Neural-network predictions (not calculations).

WPd6Pt2 (Cccm, orthorhombic) was studied in ML-r2SCAN meta-GGA, where its shear modulus equals 79 GPa.
the Ge1−xSnx (x = 0.125)/Si0.40625Ge0.5625Sn0.03125 interface on AlAs0.875Sb0.125(110) was studied in ML-HSE06+SOC (remark: this method failed a lab check), where its electron barrier from the first layer into the second equals 0.04 eV.